ML-r²SCAN with HSE06 band edges predicts that a Sn-for-Bi substitution in orthorhombic BiGdS3 in No. 62 (remark: further charges may be stable) has a (0/-1) CTL above the VBM of 0.98 eV. ML-RPBE gives the (201) surface plane of monoclinic Pd5Ge in No. 12 an electron work function of 4.70 eV. ML-r²SCAN with HSE06 band edges gives a film of ScAs on Ge(001) (remark: this method failed a lab check) a Schottky barrier height for electrons of 0.34 eV. ML-r²SCAN with HSE06 band edges predicts that Gd3Si5 on GaN(10-10) (remark: this method failed a lab check; 4f levels left out) has a Schottky barrier height for electrons of 0.74 eV. ML-r²SCAN and r²SCAN+rVV10 gives triclinic PtCuV2Rb2S8 in No. 2 an εs of 8.6. ML-r²SCAN with HSE06's shift gives Te-As-Sb-Se glass (24 at.% As, 23 at.% Sb and 16 at.% Se, balance Te) (remark: a learned potential made the glass; this method failed a lab check) an estimated Eg (Tauc) of 0.78 eV. ML-r²SCAN gives monoclinic Cs9YTaSb2H18Ir5 in No. 10 a bulk modulus of 19.7 GPa. ML-r²SCAN predicts that orthorhombic TiAsN3 in No. 31 has an estimated energy band gap of 0.88 eV. ML-r²SCAN+D3 predicts that Ge-Se-Sb glass (42 at.% Se and 7 at.% Sb, balance Ge) (remark: a learned potential made the glass) has a ΔE_form of -0.07 eV/atom. ML-r²SCAN predicts that hexagonal Au6Sn9Ag13In2Ba in No. 187 has an intraband plasma frequency of 4.43 eV. ML-r²SCAN+rVV10 predicts that triclinic InLiGe2O6 in No. 2 has a modulus of elasticity in shear of 47.3 GPa. ML-r²SCAN gives orthorhombic MgBaSe2 in No. 62 an electron effective mass of 0.49 mₑ. an ML model of a dielectric-dependent hybrid + SOC gives β-Al1.5In0.25Ga0.25O3/β-Al0.5In0.25Ga1.25O3 on β-Al0.75In0.5Ga0.75O3(010) (remark: this method failed a lab check) a CBO (β-Al0.5In0.25Ga1.25O3 relative to β-Al1.5In0.25Ga0.25O3) of -0.69 eV. ML-r²SCAN gives tetragonal Sc3B2Ni in No. 123 a bulk modulus of 119 GPa. an ML model of a dielectric-dependent hybrid + SOC gives PbZr0.25Ge0.75O3/AgTaO3 on KTaO3(001) (remark: this method failed a lab check) a CBO (AgTaO3 relative to PbZr0.25Ge0.75O3) of 0.06 eV. ML-r²SCAN+rVV10 with HSE06 band edges predicts that a CoSi2(111) contact to monolayer Sb2Te3 (remark: this method failed a lab check) has a Schottky barrier height for electrons of -0.03 eV.